formula & space group & method & low-frequency dielectric constant \\
\hline
BaB2S4 & Cccm & ML-r²SCAN & 8 \\
Ag2GaBTe4 & I-4, tetragonal & ML-r²SCAN & 12 \\
SbO(PO4) & P4/n, tetragonal & ML-r2SCAN+U+rVV10, with HSE06's ε∞ & 8 \\
CdWS4 & P-1, triclinic & ML-r²SCAN & 8 \\
ordered Ba2ErTa0.5Nb0.5O6 & Fm-3m, cubic & ML-r2SCAN and HSE06 & 44 \\
Mg4B2Te3S4 & C2, monoclinic & ML-r2SCAN and r2SCAN+rVV10 & 8 \\
ordered BeHgSe0.5S1.5 & Cmc21, orthorhombic & ML-r2SCANh & 13 \\
Mg2ScVN4 & Pmn21, orthorhombic & ML-r²SCAN & 12 \\
CaGa2Te4 & I-4, tetragonal & ML-r2SCANh & 12 \\
BaSi(BO3)2 & R-3, rhombohedral & ML-r²SCAN & 10 \\
LiN3O4·2H2O & C2/c, monoclinic & ML-r²SCAN & 4.7 \\
CoCr2GeO6 & I-43m, cubic & ML-r2SCAN+U and HSE06 & 10 \\
As2Te3O11 & P-1, triclinic & ML-r2SCAN and r2SCAN+rVV10 & 15 \\
Ba6Sr6WO24 & I-4m2, tetragonal & ML-r2SCANh & 18 \\
Ca8TiSn7N16 & P1, triclinic & ML-r²SCAN & 13 \\
Ga2AlAs3 & I-4m2 & ML-r2SCAN and r2SCAN+rVV10 & 12 \\
K5Sr2ScTi22O50 & P-1, triclinic & ML-PBE0 & 24 \\
CaGa2O4 & Pna21, orthorhombic & ML-r2SCANh & 10 \\
Cs2NaGaAs2 & Ibam & ML-r2SCAN and r2SCAN+rVV10 & 11 \\
Hf3Sn2GeO12 & I41/a, tetragonal & ML-r²SCAN & 21 \\
Mg3W2Mo3N10 & R3m & ML-r2SCANh & 16 \\
Ba3HfZr2O9 & P-3m1, trigonal & ML-r²SCAN & 50 \\
AgGaB2O5 & Ima2 & ML-r²SCAN & 8 \\
LaMgGaSiO6 & Pc, monoclinic & ML-r2SCANh & 18 \\